Estimates, from a fitted model

Under ambient conditions, Bi0.66CuS2Sb0.34 has an ML-estimated electron affinity of 3.91 eV.